Task: estimate the ML-r2SCAN+rVV10 result for tetragonal Sr2TiO4 (001) grown on rhombohedral CaPdF6 (01-12) (remark: this method failed a lab check).
Answer: work of separation 0.80 J/m²

Task: estimate the ML-GW (G0W0@HSE06) result for CuAuS4 (#11).
Answer: estimated band gap 1.01 eV

Task: estimate the ML-HSE06 with spin–orbit coupling result for the Zn0.0625Cd0.75Mg0.1875S/GaAs heterojunction grown on GaAs(001) (remark: this method failed a lab check).
Answer: hole barrier from the first layer into the second -1.55 eV

Task: estimate the ML-r2SCAN result for Al in Ru at 500 K.
Answer: free energy of segregation to grain boundaries -0.37 eV